Neither calculated nor measured, every value below is a machine-learned model's estimate of what the named method would find. Some random noise has been added.

The estimated DFT-r2SCAN value of the relaxed work of separation (cost per unit area of detaching the film, with the impurity on the more favourable face) for a layer of chromium(110) on a substrate of tungsten monoboride (112) (α-MoB type) with an amount of chromium equivalent to 1/2 ML sandwiched between them (remark: not checked against measurements) is about 3.60 J/m2.
Estimated DFT-HSE06 neutral binding energy (referenced to the two isolated neutral defects, positive if pairing is favoured) for a vacancy left by a missing S atom and silicon occupying one W site side by side in 1L tungsten disulfide: 1.8 eV.
Entry for the nickel monoaluminide (110)/pentamolybdenum trisilicide (101) (W5Si3 type) stack with 7.7e14 atoms/cm² of manganese between the layers (remark: this method has passed no lab check, and failed one on pairs that react): estimated r²SCAN+rVV10 interfacial work of separation = about 3.6 J/m2.
Density functional theory with estimated DFT-r2SCAN puts the interface segregation energy for the N_Si substitutional defect in the interfacial region of tantalum digermanide/silicon(110) (remark: an idealized interface) at about -2.9 eV.
Next is the tellurium–zirconium complex (Te_O–Zr_In) in cubic In2O3, where estimated DFT-HSE06 puts the binding energy (positive if they attract) (between neutral defects) at about -0.8 eV.
Going by estimated DFT-HSE06, the complex binding energy (positive if bound) for neutral pair from neutral constituents for interstitial C next to interstitial Li in zinc-blende InP (F-43m) should be about 1.34 eV.
If estimated r²SCAN+rVV10 is used for an overlayer of platinum(001) on hafnium silicate (100) (zircon type) with 2.6 atoms of sulfur per square nanometre at the buried interface (remark: this method failed a lab check: a work of adhesion's change between two substrates), the resulting relaxed interfacial work of separation is about 0.6 J/m2.
Using estimated DFT-HSE06, we find that the Eb for neutral pair from neutral constituents (energy released on pairing) for a La atom occupying a Ga lattice site adjacent to a Sb atom occupying a Ga lattice site (LaGa–SbGa) in beta-Ga2O3 is -0.1 eV.
For reference, the estimated r²SCAN+rVV10 relaxed work of adhesion for the silver(001)/hafnium germanate (001) (scheelite type) boundary decorated with 0.38 ML of sulfur (remark: this method failed a lab check: a work of adhesion's change between two substrates) is 0.3 J/m2.
In the estimated DFT-HSE06 description of the C<sub>Si</sub>–Y<sub>Si</sub> center in diamond cubic elemental silicon, the pairing energy (neutral defects, energy released on pairing) is 1.4 eV.
Property: binding energy (positive if they attract) (between neutral defects); system: a W–O defect pair (Wᵢ–Oᵢ) in A-La₂O₃; estimated DFT-HSE06 value: 4.22 eV.
According to estimated DFT-r2SCAN, the interface segregation energy (lowest-energy interface site minus semiconductor bulk site) for the palladium hydride/germanium(110) heterointerface hosting iron at an interstitial site (remark: an idealized interface) equals -1.8 eV.
Estimated total binding energy for a vacancy with two Te on neighbouring lattice sites in diamond-cubic germanium (#227) (remark: all defects neutral) (estimated DFT-HSE06): 4.92 eV.
If estimated DFT-r2SCAN is used for an overlayer of thallium(0001) on potassium bromide (001) (rock salt type) with carbon at a coverage of 3/4 ML at the buried interface (remark: not checked against measurements), the resulting interfacial work of separation (both surfaces relaxed, impurity retained by the one that binds it more strongly) is 0.1 J/m2.
For the work of adhesion (energy per area to part the interface into relaxed surfaces, leaving the impurity where the energy is lower) for the CuAu(101)-on-Ti-terminated titanium diboride (0001) (aluminium diboride type) interface carrying hydrogen at 0.62 monolayer coverage (remark: not checked against measurements), the estimated DFT-r2SCAN value is 1.3 J/m2.
The table lists the estimated DFT-HSE06 binding energy (isolated defects minus complex) for neutral defects for bismuth replacing silicon complexed with iron replacing germanium in zincblende SiGe (ordered alloy) as 1.9 eV.
